{"compound": "Cr3NiSi4", "space_group": "R3, #146", "system": "neutral Ni monovacancy, nickel-rich environment", "method": "ML-DFT-r2SCAN", "formation energy [eV]": 1.66}
{"compound": "AlFe2O6V", "space_group": "Pna21, #33", "system": "neutral O monovacancy, oxygen-rich environment", "method": "ML-r2SCAN+U", "formation energy [eV]": 4.55}
{"compound": "Ge9Mo4O3", "space_group": "P63/mmc", "system": "neutral O vacancy, O-rich", "method": "ML-DFT-r2SCAN", "formation energy [eV]": 3.39}
{"compound": "AsF3", "space_group": "R3m, #160", "system": "neutral F monovacancy, fluorine-rich environment", "method": "ML-DFT-r2SCAN", "formation energy [eV]": 4.16}
{"compound": "BeCaAs", "space_group": "Cmcm", "system": "neutral As vacancy, As-rich", "method": "ML-DFT-r2SCAN", "formation energy [eV]": 4.05}
{"compound": "AlLaRu", "space_group": "Pnma, #62", "system": "neutral Ru monovacancy, ruthenium-rich environment", "method": "ML-DFT-r2SCAN", "formation energy [eV]": 0.94}
{"compound": "cubic HfO7V2", "space_group": "Pa-3, #205", "system": "neutral O monovacancy, oxygen-rich environment", "method": "ML-DFT-r2SCAN", "formation energy [eV]": 4.95}
{"compound": "GeO5Sc2", "space_group": "P21/c, #14", "system": "neutral Ge monovacancy, germanium-rich environment", "method": "ML-DFT-r2SCAN", "formation energy [eV]": 8.85}
{"compound": "GaTeY2", "space_group": "P63/mmc, #194", "system": "neutral Ga monovacancy, gallium-rich environment", "method": "ML-DFT-r2SCAN", "formation energy [eV]": 1.92}
{"compound": "BHo4STe", "space_group": "P1, #1", "system": "neutral S monovacancy, sulfur-rich environment", "method": "ML-DFT-r2SCAN", "formation energy [eV]": 4.99}
{"compound": "GeLaMn", "space_group": "P4/nmm, #129", "system": "neutral Mn monovacancy, manganese-rich environment", "method": "ML-DFT-r2SCAN", "formation energy [eV]": 1.09}
{"compound": "Lu2CdO4", "space_group": "Pnma", "system": "neutral O vacancy, O-rich", "method": "ML-DFT-r2SCAN", "formation energy [eV]": 4.44}
{"compound": "GePtSe3", "space_group": "C2/m, #12", "system": "neutral Se monovacancy, selenium-rich environment", "method": "ML-r2SCAN+rVV10", "formation energy [eV]": 1.84}
{"compound": "AgCuIn2S4", "space_group": "P21, #4", "system": "neutral In monovacancy, indium-rich environment", "method": "ML-r2SCAN+rVV10", "formation energy [eV]": 3.53}
{"compound": "NaO3P", "space_group": "R3c, #161", "system": "neutral O monovacancy, oxygen-rich environment", "method": "ML-DFT-r2SCAN", "formation energy [eV]": 4.00}
{"compound": "CrCuS4Zr", "space_group": "Cm, #8", "system": "neutral Cu monovacancy, copper-rich environment", "method": "ML-DFT-r2SCAN", "formation energy [eV]": 0.68}